Machine-learning estimates, not calculations

Compound, Theory, Work of separation [J/m²]
film of cubic MgSe2(100) on stannite Cu2CdSnTe4(001), ML-predicted r2SCAN+rVV10, 0.6
film of NiAs-type RhTe(10-10) on orthorhombic CaAg(001), ML-predicted r2SCAN+rVV10, 1.7